formula  space group  system  method  remark  result
GaCo$_{2}$Sc$_{3}$  P4/mmm, No. 123  -  ML-r2SCAN  -  estimated E$_{gap}$ 0.00 eV
Bi$_{7}$Y$_{8}$Sb$_{21}$  P$\bar{3}$1m, No. 162  -  ML-r2SCAN  -  rigidity modulus 23.8 GPa
WSc$_{6}$Lu$_{2}$Li$_{2}$O$_{16}$  R$\bar{3}$, No. 148  -  ML-r2SCAN  -  rigidity modulus 62 GPa
CoAl (110) in contact with Si-terminated Ti$_{3}$SiC$_{2}$ (0001)  -  -  ML-r2SCAN+rVV10  this method failed a lab check  interface separation energy 3.70 J m⁻²
RuPdO$_{4}$  P2$_{1}$/c, No. 14  ruthenium self-interstitial  ML-HSE06  further charges may be stable  transition level ε(0/-1) measured from the VBM 1.21 eV
In$_{0.875}$Al$_{0.0625}$Ga$_{0.0625}$As$_{0.9375}$Sb$_{0.0625}$–InAs heterointerface, strained to InAs (110)  -  -  ML-HSE06 + spin-orbit coupling  this method failed a lab check  valence band lineup (In$_{0.875}$Al$_{0.0625}$Ga$_{0.0625}$As$_{0.9375}$Sb$_{0.0625}$ measured from InAs) 0.05 eV
hexagonal perovskite Nb$_{4}$Ba$_{5}$O$_{15}$  -  niobium vacancy  ML-r2SCAN with HSE06 band edges  further charges may be stable  transition level ε(+1/0) measured from the VBM 0.95 eV
ErGa2 on InGaP2(001)  -  -  ML-r2SCAN  -  interfacial energy σ -0.02 J m⁻²
a-SiO$_{2}$/a-HfO$_{2}$ (oxide layer: 50% Na + 50% Sc)  -  -  ML-r2SCAN  a learned potential made the glass; this method failed a lab check; the HfO2 is largely crystalline  threshold voltage shift ΔV$_{th}$ -0.969 V
Sc3Fe  Pm-3n  Sc migration by the interstitial mechanism, path: the easiest  ML-r2SCAN on a learned potential's paths  -  activation barrier for hopping 0.30 eV
Ba$_{3}$P$_{4}$O$_{13}$  P1, No. 1  -  ML-r2SCAN  -  rigidity modulus 23.6 GPa
ScNiRuSn  F-43m  -  ML-r2SCAN  -  unscreened plasma frequency 4.14 eV
As$_{2}$O$_{3}$  P$\bar{1}$, No. 2  (001) facet  ML-r2SCAN+rVV10  -  specific surface energy 0.15 J m⁻²
Rb5PaAl6C3O8  C2/c  -  ML-r2SCAN  -  valence-band hole effective mass 2.53 m₀
LaGeO2N  I2_12_12_1  -  ML-r2SCAN  -  static dielectric constant ε$_{0}$ 18.2
Sr$_{6}$C$_{3}$S$_{2}$Br$_{6}$O$_{4}$  I$\bar{4}$2m, No. 121  -  ML-rev-vdW-DF2  -  estimated E$_{gap}$ 3.53 eV
Pt$_{3}$La  R$\bar{3}$m, No. 166  -  ML-r2SCAN  -  room-temperature resistivity 60 μΩ cm
CuPd (110) in contact with ε-TaN-structured TaN (11$\bar{2}$0)  -  -  ML-r2SCAN+rVV10  this method failed a lab check  interface separation energy 2.30 J m⁻²
Nb$_{12}$Si$_{9}$Sn$_{3}$Pd$_{8}$Rh$_{2}$  P2/m, No. 10  -  ML-r2SCAN  -  rigidity modulus 76 GPa
MnGePoO6  P321  -  ML-r2SCAN+U  without LO-TO splitting  highest-frequency Γ mode without LO–TO splitting 701 1/cm
Al$_{x}$Ga$_{1-x}$Sb (x = 0.875)–In$_{0.25}$Al$_{0.75}$As$_{0.6875}$Sb$_{0.3125}$ heterointerface, strained to In$_{0.625}$Ga$_{0.375}$Sb (001)  -  -  ML-HSE06 + spin-orbit coupling  this method failed a lab check  conduction band lineup (In$_{0.25}$Al$_{0.75}$As$_{0.6875}$Sb$_{0.3125}$ measured from Al$_{0.875}$Ga$_{0.125}$Sb) -0.48 eV
C$_{2}$BeAs$_{2}$  P2$_{1}$/m, No. 11  (011) facet  ML-r2SCAN  -  specific surface energy 0.50 J m⁻²
Ta (110) on a Ru$_{2}$B$_{3}$ (10$\bar{1}$0) substrate  -  -  ML-r2SCAN+rVV10  this method failed a lab check  work of separation per unit area 5.39 J m⁻²
InMgAgSe$_{3}$  C222$_{1}$, No. 20  phosphorus-on-selenium substitution  an ML model of the study of a defect (r2SCAN+rVV10, against HSE06's band edges, with one trapped carrier's self-interaction removed)  further charges may be stable  E$_{f}$(defect) at E$_{F}$ = (E$_{V}$ + E$_{C}$)/2 for the most favorable chemical potentials 1.40 eV